PbZrₓTi₁₋ₓO₃ (x = 0.25)/PbSnO₃ interface, pseudomorphic on BaHf₀.₂₅Ti₀.₇₅O₃(001) by an ML model of a dielectric-dependent hybrid+SOC (remark: this method failed a lab check) => ΔE_v (PbZr₀.₂₅Ti₀.₇₅O₃ relative to PbSnO₃) 0.44 eV
β-Al1.5Ga0.5O3/β-AlIn0.5Ga0.5O3 on β-Al0.25Ga1.75O3(001) by an ML model of a dielectric-dependent hybrid+SOC (remark: this method failed a lab check) => ΔE_v (β-Al₁.₅Ga₀.₅O₃ relative to β-AlIn₀.₅Ga₀.₅O₃) -0.39 eV
SrSnO₃/LaₓBi₁₋ₓAlO₃ (x = 0.5) interface, pseudomorphic on Sr₀.₅Pb₀.₅Ti₀.₇₅Ge₀.₂₅O₃(001) by an ML model of a dielectric-dependent hybrid+SOC (remark: this method failed a lab check) => ΔE_v (SrSnO₃ relative to La₀.₅Bi₀.₅AlO₃) -0.91 eV
SrTiO₃/KₓAg₁₋ₓNbO₃ (x = 0.5) interface, pseudomorphic on NaTaO₃(001) by an ML model of a dielectric-dependent hybrid+SOC (remark: this method failed a lab check) => ΔE_v (SrTiO₃ relative to K₀.₅Ag₀.₅NbO₃) -0.38 eV
β-(AlₓIn₁₋ₓ)₂O₃ (x = 0.75)/β-(LuₓGa₁₋ₓ)₂O₃ (x = 0.625) interface, pseudomorphic on β-Ga₂O₃(010) by an ML model of a dielectric-dependent hybrid+SOC (remark: this method failed a lab check) => ΔE_v (β-Al₁.₅In₀.₅O₃ relative to β-Lu₁.₂₅Ga₀.₇₅O₃) -0.65 eV
BiAl0.5Sc0.5O3/NaSbO3, pseudomorphic on AgNbO3(001) by an ML model of a dielectric-dependent hybrid+SOC (remark: this method failed a lab check) => ΔE_v (BiAl₀.₅Sc₀.₅O₃ relative to NaSbO₃) 1.44 eV
β-Al0.75In0.25GaO3/β-Al0.5In0.5GaO3 on β-Al0.5Ga1.5O3(001) by an ML model of a dielectric-dependent hybrid+SOC (remark: this method failed a lab check) => ΔE_v (β-Al₀.₇₅In₀.₂₅GaO₃ relative to β-Al₀.₅In₀.₅GaO₃) -0.29 eV
KTaO3/YAl0.25In0.75O3 on KTaO3(001) by an ML model of a dielectric-dependent hybrid+SOC (remark: this method failed a lab check) => ΔE_v (KTaO₃ relative to YAl₀.₂₅In₀.₇₅O₃) -0.12 eV